| formula | space group | case | method | remark | result |
|---|---|---|---|---|---|
| SrMg₂Al₃Zn₂Ag₂ | Cmcm, no. 63 | - | ML-r2SCAN | - | predicted bandgap energy 0.00 eV |
| film of hexagonal scandium monotelluride (101̄0) on orthorhombic iron disilicide (201) | - | - | ML-r²SCAN+rVV10 | this method failed a lab check | interfacial work of separation 1.30 J m-2 |
| FeIn₃F₆ | I4/m, no. 87 | - | ML-r2SCAN | - | electron effective mass m* 0.70 m_e |
| Cs₄Ce₃YS₈ | R3̄m, no. 166 | S vacancy defect (VS), under the most favorable growth conditions for the defect | ML-r²SCAN with HSE06 band edges | further charges may be stable | formation energy (EF = Eg/2) 0.64 eV |
| junction between AlAs₀.₃₁₂₅P₀.₆₈₇₅ and germanium grown on GaAs(001) | - | - | ML-HSE06+SOC | this method failed a lab check | conduction band step from AlAs₀.₃₁₂₅P₀.₆₈₇₅ to Ge 0.31 eV |
| α-AlAsO₄ | - | C-for-As substitution (CAs) | ML-HSE06 | further charges may be stable | acceptor ionization energy (−/0) 2.26 eV |
| (111) UNi₄Cu surface | F4̄3m, no. 216 | - | ML-r2SCAN | - | E_surf 2.09 J m-2 |
| Sn₂Ge₂SbTe₄P | P6₃22, no. 182 | - | ML-r²SCAN+rVV10 | - | shear modulus 22.4 GPa |
| SiO₂/HfO₂ (amorphous, oxide dipole layer with W/Zr = 75/25) | - | - | ML-r2SCAN | a learned potential made the glass; this method failed a lab check; the HfO2 is largely crystalline | ΔVth -0.177 V |
| lithium fluoride (110)–copper (111) interface | - | - | ML-r²SCAN+rVV10 with HSE06 band edges | - | φBn 6.15 eV |
| orthorhombic Gd₃NbO₇ (100) covered by cubic aluminum antimonide (110) | - | - | ML-r²SCAN+rVV10 with HSE06 band edges | 4f levels left out | valence band step from Gd₃NbO₇ to AlSb 3.53 eV |
| BiPO3 | C2/c | - | ML-r²SCAN+U and HSE06 | - | static relative permittivity 16.7 |